At the ML-r2SCAN meta-GGA level, the (012) surface of V2Pd6Zn (space group Fmmm) shows a r2SCAN-calculated hydrogen adsorption energy ΔE_H of -0.62 eV.